Values estimated by a neural network for materials that may not exist (not simulated directly)

With ML-r2SCAN+rVV10 with HSE06 band edges, we obtain for interstitial Mn in Cu2MnGeS4 (I-42m) (remark: further charges may be stable) a charge-state transition level (0/1-) referenced to the VBM of 1.8 eV.